Surrogate-model predictions

With ML-HSE06, we obtain for a substitutional Ag impurity at the Ga site neighboring a substitutional Sb impurity at the Ga site in zinc-blende GaAs a binding energy E<sub>b</sub> (positive means attraction) for (Ag<sub>Ga</sub>–Sb<sub>Ga</sub>) (q = +1) formed from Ag<sub>Ga</sub> (q = -1) + Sb<sub>Ga</sub> (q = +2) of 0.64 eV. Calculations on a substitutional Sc impurity at the Zr site neighboring a substitutional Si impurity at the O site in baddeleyite (ZrO<sub>2</sub>) with ML-HSE06 yield a binding energy E<sub>b</sub> (positive means attraction) for (Sc<sub>Zr</sub>–Si<sub>O</sub>) (q = -3) formed from Sc<sub>Zr</sub> (q = -1) + Si<sub>O</sub> (q = -2) of -0.33 eV.